Machine-learning estimates, not calculations

Pnma TiSi(110) on Pbcn V2C(110) / surrogate r²SCAN+rVV10 / work of interfacial separation 4.8 J/m^2
Cmcm ZrSi2(001) on Fdd2 Sr3P4(010) / surrogate r²SCAN+rVV10 (remark: this method failed a lab check: work of separation) / work of interfacial separation 1.1 J/m^2
F-43m InP(100) on P42/nmc ZrO2(001) / surrogate r²SCAN+rVV10 / work of interfacial separation 0.6 J/m^2
TiRu (110)/Pd13Te3 (100) junction / surrogate r²SCAN+rVV10 / work of interfacial separation 4 J/m^2
P63/mmc WS2(0001) on I-4 ZnAl2Se4(100) / surrogate r²SCAN+rVV10 / work of interfacial separation 0.2 J/m^2
NdTe (100)/Au (111) junction / surrogate r²SCAN+rVV10 / work of interfacial separation 1.6 J/m^2
cubic CdS (100)/CaSe (100) junction / surrogate r²SCAN+rVV10 / work of interfacial separation 0.9 J/m^2
V (110)/SrO2 (001) junction / surrogate r²SCAN+rVV10 (remark: this method failed a lab check: work of separation) / work of interfacial separation 6.9 J/m^2
NbC (100)/Ca2ZnN2 (001) junction / surrogate r²SCAN+rVV10 (remark: this method failed a lab check: work of separation) / work of interfacial separation 1 J/m^2
Zr (10-11)/Pt3Si (10-1) junction / surrogate r²SCAN+rVV10 / work of interfacial separation 4.7 J/m^2
YCu5 (11-21)/CuAl2 (110) junction / surrogate r²SCAN+rVV10 / work of interfacial separation 2.9 J/m^2
PtSi (011)/YGa2 (10-11) junction / surrogate r²SCAN+rVV10 / work of interfacial separation 2.1 J/m^2
ThRh3 (111)/LuIr2 (111) junction / surrogate r²SCAN+rVV10 / work of interfacial separation 3.9 J/m^2
VB2 (10-11)/Au (100) junction / surrogate r²SCAN+rVV10 / work of interfacial separation 2.5 J/m^2
TiGa3 (001)/Yb (100) junction / surrogate r²SCAN+rVV10 / work of interfacial separation 2.3 J/m^2
NiB (010)/MgGeP2 (101) junction / surrogate r²SCAN+rVV10 (remark: this method failed a lab check: work of separation) / work of interfacial separation 1.5 J/m^2
R-3m PdCoO2(01-12) on P-3m1 Ag2F(10-10) / surrogate r²SCAN+rVV10 / work of interfacial separation 1.4 J/m^2
HfN (100)/Ni2Si (100) junction / surrogate r²SCAN+rVV10 / work of interfacial separation 3.5 J/m^2
P4/mbm Nb3B2(111) on C2/m HgCdO2(11-1) / surrogate r²SCAN+rVV10 (remark: this method failed a lab check: work of separation) / work of interfacial separation 3.9 J/m^2
Cmcm TiSi2(021) on P-3m1 SnS2(0001) / surrogate r²SCAN+rVV10 (remark: this method failed a lab check: work of separation) / work of interfacial separation 1.5 J/m^2
Mo2GaC (0001)/NbGa3 (112) junction / surrogate r²SCAN+rVV10 / work of interfacial separation 4.4 J/m^2
Pmn21 AgCd2GaS4(100) on Pm-3m Mg3NF3(100) / surrogate r²SCAN+rVV10 / work of interfacial separation 0.6 J/m^2
CuAu3 (110)/BaMg2As2 (0001) junction / surrogate r²SCAN+rVV10 (remark: this method failed a lab check: work of separation) / work of interfacial separation 1.9 J/m^2
Pm-3m YPd3(100) on Cmce Ga(111) / surrogate r²SCAN+rVV10 / work of interfacial separation 3.4 J/m^2
Pb (001)/rock salt-structured KCl (110) stack / surrogate r²SCAN+rVV10 (remark: this method failed a lab check: a work of adhesion's change between two substrates) / work of separation (WoS) 0.3 J/m^2
Al (111)/Na2S5 (001) junction / surrogate r²SCAN+rVV10 (remark: this method failed a lab check: work of separation) / work of interfacial separation 1.3 J/m^2
Cu3Au (111)/MgPd (100) junction / surrogate r²SCAN+rVV10 / work of interfacial separation 2.9 J/m^2
HoAs (100)/TlAlF4 (001) junction / surrogate r²SCAN+rVV10 (remark: this method failed a lab check: work of separation) / work of interfacial separation 0.4 J/m^2
Mg (0001)/PtTe (0001) junction / surrogate r²SCAN+rVV10 / work of interfacial separation 0.9 J/m^2
rhombohedral GeTe (11-20)/BaGeF6 (01-12) junction / surrogate r²SCAN+rVV10 / work of interfacial separation 0.3 J/m^2
Mg (0001)/Ga2O3 (100) (β-gallia type) stack / surrogate r²SCAN+rVV10 (remark: this method failed a lab check: a work of adhesion's change between two substrates) / work of separation (WoS) 0.7 J/m^2
ZrNi3 (10-10)/monoclinic BiVO4 (110) junction / surrogate r²SCAN+rVV10 (remark: this method failed a lab check: work of separation) / work of interfacial separation 2.1 J/m^2